To the reader: each result here is what a machine-learned model estimates the named functional would give, not a calculation or measurement. Some random noise has been added.

The predicted work of separation for scheelite-type LiYF$_{4}$ (101) covered first with 0.83 ML of C and then with Ta (110) (remark: not checked against measurements), using ML-estimated DFT-r2SCAN, is about 0.8 J/m2.
In the ML-estimated r2SCAN+rVV10 description of Sb (0001) deposited over 5.5 atoms/nm² of Cl on Nb-ended aluminium diboride-type NbB$_{2}$ (0001) (remark: this method has passed no lab check, and failed one on pairs that react), the relaxed adhesion energy (work per area to split the interface, minimized over which surface keeps the impurity) is about 0.3 J/m2.
For a system consisting of a layer of Mo (110) on a substrate of ζ-Fe2N-type Mo$_{2}$C (101) with 4.7e14 atoms/cm² of P sandwiched between them (remark: this method has passed no lab check, and failed one on pairs that react), the ML-estimated r2SCAN+rVV10 work of separation (relaxed, with the impurity staying on whichever surface gives the lower energy) is 3.5 J/m2.
The value we adopt for the ML-estimated DFT-r2SCAN relaxed separation energy per unit area of an overlayer of Rh (001) on HfO$_{2}$ (-111) (baddeleyite type) with 9.2 atoms of F per square nanometre at the buried interface (remark: not checked against measurements) is about 1.2 J/m2.
The ML-estimated DFT-r2SCAN work of separation (relaxed separated slabs minus the joined interface, per unit area, with the impurity on its preferred side) for W (110) on rock salt-type TiC (001) with a sheet density of 8.3e14 S atoms per cm² trapped beneath the film (remark: not checked against measurements) is 0.8 J/m2.
If you need the relaxed adhesion energy (work per area to split the interface, minimized over which surface keeps the impurity) for a film of Rh (111) on delafossite-type PtCoO$_{2}$ (11-20) with B impurities at 5.2e14 cm⁻² at the interface (remark: this method has passed no lab check, and failed one on pairs that react), ML-estimated r2SCAN+rVV10 gives 3.1 J/m2.
The ML-estimated r2SCAN+rVV10 data give the relaxed adhesion energy (work per area to split the interface, minimized over which surface keeps the impurity) for the Pt (111)/Al$_{2}$O$_{3}$ (0001) (corundum type) interface after the addition of S at a dose of 1.3e15 cm^-2 (remark: this method failed a lab check: a work of adhesion's change between two substrates) as about 0.50 J/m2.
